compound & space group & system & theory & remark & result \\
\hline
Pbcn W2C(010) on Fd-3m ZnGa2O4(100) & - & - & ML-r2SCAN+rVV10 with HSE06 band edges & this method failed a lab check & Ec − EF at the interface 0.62 eV \\
gadolinium aluminate (GdAlO3) & P-4n2 & (110)-oriented surface, from the bulk band edges & ML-HSE06 & - & ionization energy 7.10 eV \\
Ag2BeTeS & I4cm & - & ML-r2SCAN+rVV10 & - & effective mass of a hole (m*h) 0.62 m₀ \\
amorphous W54N46 & - & - & ML-r²SCAN & a learned potential made the glass & formation energy E_f -0.06 eV per atom \\